ML estimates for materials that may not exist

compound	symmetry	method	remark	result
AlN(000-1)/Ni₃Sb interface	-	ML-r²SCAN with HSE06 band edges	this method failed a lab check	n-type Schottky barrier height 3.32 eV
Ni3Ir5	I-4m2	ML-DFT (r2SCAN)	-	shear modulus 151 GPa
Al₀.₆₂₅Ga₀.₃₇₅As₀.₄₃₇₅P₀.₅₆₂₅/GaSb, pseudomorphic on AlAs₀.₆₆Sb₀.₃₄(110)	-	ML-HSE06+SOC	this method failed a lab check	hole barrier from the first layer into the second layer -1.33 eV
Nb₄Ti₄Sc₃YO₂₄	P2₁, No. 4	ML-r²SCAN+U and HSE06	-	ε_inf 5.02
GaAs₀.₂₅Sb₀.₇₅/Al₀.₄₃₇₅Ga₀.₅₆₂₅As₀.₅Sb₀.₅, pseudomorphic on GaSb(001)	-	ML-HSE06+SOC	this method failed a lab check	hole barrier from the first layer into the second layer 0.27 eV
rhombohedral AlF₃(10-11) on tetragonal SrAu₂O₄(110)	-	ML-r²SCAN+rVV10 with HSE06 band edges	-	hole barrier from the film into the substrate -4.08 eV
amorphous Ta63Si28Sr9 oxide	-	ML-r²SCAN with HSE06's shift	a learned potential made the glass; this method failed a lab check	estimated Tauc gap 4.89 eV
HfGeO4	Pmn21	ML-r²SCAN+U	-	heat of formation -2.84 eV/atom
AgTaO₃/BiGaO₃, pseudomorphic on LSAT(001)	-	an ML model of a dielectric-dependent hybrid+SOC	this method failed a lab check	electron barrier from the first layer into the second layer 0.35 eV
AuPtBaSb₂	P4/mmm, No. 123	ML-r²SCAN+rVV10	-	heat of formation -0.71 eV/atom
ordered InAs₀.₂P₀.₈	R3m, No. 160	ML-r²SCAN+rVV10	-	average LTC at 300 K excluding isotope scattering, from r2SCAN Boltzmann transport calculations 38 W/m-K
In₀.₅₆₂₅Ga₀.₄₃₇₅P/Al₀.₉₃₇₅Ga₀.₀₆₂₅As, pseudomorphic on AlP(001)	-	ML-HSE06+SOC	this method failed a lab check	electron barrier from the first layer into the second layer -0.25 eV